intermetallic NiCo2 (Cmcm) by ML-DFT (r2SCAN) → interband ε2 (1.25 eV) 31
Nd4Cu16AsPt3 (F-43m) by ML-DFT (r2SCAN) → interband ε2 (1.25 eV) 25
intermetallic Sr9Mn8Pt16W3 (P4/mmm) by ML-DFT (r2SCAN) → interband ε2 (1.25 eV) 28
YScAl3GaCoAu3 (F-43m) by ML-DFT (r2SCAN) → interband ε2 (1.25 eV) 29
indium molybdenum nitride InMo3N5 (Pmm2) by ML-DFT (r2SCAN) → interband ε2 (1.25 eV) 4.3
calcium zinc arsenide CaZnAs2 (Cmcm) by ML-r2SCAN+rVV10 → interband ε2 (1.25 eV) 4.4
intermetallic Ba3Mg4Pt4 (Immm) by ML-DFT (r2SCAN) → interband ε2 (1.25 eV) 25
calcium magnesium gold antimonide Ca2MgAu3Sb4 (P-4m2) by ML-r2SCAN+rVV10 → interband ε2 (1.25 eV) 9
Y2HfCo3 (Cc) by ML-DFT (r2SCAN) → interband ε2 (1.25 eV) 32
BaYbBe13SnAu3 (Cm) by ML-DFT (r2SCAN) → interband ε2 (1.25 eV) 28
Rh6MnPd (P4/mmm) by ML-DFT (r2SCAN) → interband ε2 (1.25 eV) 60
Zr4In2Ge15Sb6Pd5 (P4mm) by ML-DFT (r2SCAN) → interband ε2 (1.25 eV) 42
Ni3Si2N4 (Imma) by ML-DFT (r2SCAN) → interband ε2 (1.25 eV) 10
intermetallic Mg2PdFe6 (C2/m) by ML-DFT (r2SCAN) → interband ε2 (1.25 eV) 25
intermetallic Rh2AlZn8 (Immm) by ML-DFT (r2SCAN) → interband ε2 (1.25 eV) 31
Sc8As3Te3S (R-3m) by ML-DFT (r2SCAN) → interband ε2 (1.25 eV) 11
InHfPdAg (F-43m) by ML-DFT (r2SCAN) → interband ε2 (1.25 eV) 29
copper strontium sulfide Cu3SrS4 (Pmn2_1) by ML-DFT (r2SCAN) → interband ε2 (1.25 eV) 4.9
scandium fluoride ScF (Pm-3m) by ML-DFT (r2SCAN) → interband ε2 (1.25 eV) 4.4
intermetallic SrPtZn2 (R3m) by ML-DFT (r2SCAN) → interband ε2 (1.25 eV) 17
Zr3Sc3Ti2Al2Si6 (Cm) by ML-DFT (r2SCAN) → interband ε2 (1.25 eV) 25
YFeAgSi2 (I-4m2) by ML-DFT (r2SCAN) → interband ε2 (1.25 eV) 24
Sc6AsPo3Sb2 (C2/m) by ML-DFT (r2SCAN) → interband ε2 (1.25 eV) 11
intermetallic Zn2AgSn (Fm-3m) by ML-DFT (r2SCAN) → interband ε2 (1.25 eV) 39
strontium rhodium silicide SrRhSi3 (Pbam) by ML-DFT (r2SCAN) → interband ε2 (1.25 eV) 30
intermetallic Ti8Cu3Au (P4/mmm) by ML-DFT (r2SCAN) → interband ε2 (1.25 eV) 34
yttrium platinum germanide Y2Pt2Ge3 (Cmcm) by ML-DFT (r2SCAN) → interband ε2 (1.25 eV) 20
intermetallic Sc3MgAl (P4_222) by ML-DFT (r2SCAN) → interband ε2 (1.25 eV) 31
intermetallic BaCu2Zn4 (I4/mmm) by ML-DFT (r2SCAN) → interband ε2 (1.25 eV) 25
Sr2AgSi6Al (C2/m) by ML-DFT (r2SCAN) → interband ε2 (1.25 eV) 16
MgCo6Ga6 (Immm) by ML-DFT (r2SCAN) → interband ε2 (1.25 eV) 31
intermetallic LaScRh (P4/nmm) by ML-DFT (r2SCAN) → interband ε2 (1.25 eV) 21